Ti [I41/amd, #141], copper dissolved at low concentration by ML-DFT-r2SCAN -> heat of solution from its element 0.2 eV
Be2Ge3O8 [P21/c] by ML-DFT-r2SCAN -> mean electron mass 0.4 m_e